Neural-network predictions (not calculations).

| Crystal | Symmetry | Method | Remark | Result |
|---|---|---|---|---|
| bilayer ThZrSe4 | - | ML-r²SCAN+rVV10 | this method failed a lab check | work of adhesion 0.275 J/m2 |
| C18H14BrGeO2 | P-1 | ML-HSE06 | - | estimated E_g 2.96 eV |
| V3BiSr4Rb4O16 | P1 | ML-r2SCAN | - | bulk modulus K 54 GPa |
| a-Hf0.7Co0.3 (density 2.505 g/cm³) | - | ML-r2SCAN | a learned potential made the glass | total dielectric constant (electronic + ionic) 17.3 |
| AlP0.375Sb0.625/In0.75Ga0.25As0.3125P0.6875 on GaAs(110) | - | ML-HSE06 + spin-orbit coupling | this method failed a lab check | electron barrier from the first layer into the second layer 0.07 eV |
| melt-quenched amorphous Ge41Se22Te37 | - | ML-r²SCAN+rVV10 | a learned potential made the glass | mass density ρ_m 5.10 g cm⁻³ |
| melt-quenched amorphous Ta0.63Lu0.37O2.13 | - | ML-r²SCAN+rVV10 | a learned potential made the glass | elastic modulus 100 GPa |
| amorphous Sr92Mg8 oxynitride with 72% N | - | ML-r²SCAN+rVV10 | a learned potential made the glass | elastic modulus 37.9 GPa |
| Ba6MnAl4Ge10 | P31m | ML-r2SCAN | - | modulus of elasticity in shear 32.9 GPa |
| amorphous La56Zr37Si7 oxynitride with 12% N | - | ML-r2SCAN | a learned potential made the glass | total dielectric constant (electronic + ionic) 24.5 |
| HfNiC6N10 | Fddd | ML-r2SCAN | - | E_f -0.06 eV atom⁻¹ |
| melt-quenched amorphous YSiAlOxNy (Y:Si:Al = 47:45:8, O:N = 88:12) | - | an ML model of a learned potential | - | ρ_mass 3.92 g cm⁻³ |